# Values estimated by a neural network for known or invented materials

crystal; space group; system; functional; result
tungsten disulfide (WS2); P-6m2; (0001) facet, from the bulk band edges; ML-HSE06; ionization energy 5.5 eV
Co3Zn3C; Fd-3m; (111) facet; ML-r²SCAN; DFT-r2SCAN adsorption energy of atomic fluorine -1.2 eV